Approximate values from a learned model for possibly hypothetical materials.

formula; functional; remark; ΔVT [V]
a-SiO2/a-HfO2 heterostructure with a ternary oxide interlayer of 75 cation% Zr and 25 cation% U; ML-DFT (r2SCAN); "a learned potential made the glass; this method failed a lab check; the HfO2 is largely crystalline"; -0.145
a-SiO2/a-HfO2 heterostructure with a ternary oxide interlayer of 75 cation% Gd and 25 cation% In; ML-DFT (r2SCAN); "a learned potential made the glass; this method failed a lab check; the HfO2 is largely crystalline"; -0.368
a-SiO2/a-HfO2 heterostructure with a ternary oxide interlayer of 50 cation% Ca and 50 cation% Ga; ML-DFT (r2SCAN); "a learned potential made the glass; this method failed a lab check; the HfO2 is largely crystalline"; -0.456
amorphous SiO2/HfO2 with a dipole layer of In oxide (10.9×10¹⁴ cations/cm²); ML-DFT (r2SCAN); "a learned potential made the glass; this method failed a lab check; the HfO2 is largely crystalline"; -0.168
a-SiO2/a-HfO2 heterostructure with a ternary oxide interlayer of 75 cation% Mo and 25 cation% Pb; ML-DFT (r2SCAN); "a learned potential made the glass; this method failed a lab check; the HfO2 is largely crystalline"; -0.473
amorphous SiO2/HfO2 with an oxide layer of 75% Pr and 25% Ta; ML-DFT (r2SCAN); "a learned potential made the glass; this method failed a lab check; the HfO2 is largely crystalline"; -0.454
amorphous SiO2/HfO2 with an oxide layer of 75% B and 25% W; ML-DFT (r2SCAN); "a learned potential made the glass; this method failed a lab check; the HfO2 is largely crystalline"; -0.197
amorphous SiO2/HfO2 with a dipole layer of Hg oxide (3.6×10¹⁴ cations/cm²); ML-DFT (r2SCAN); "a learned potential made the glass; this method failed a lab check; the HfO2 is largely crystalline"; -0.661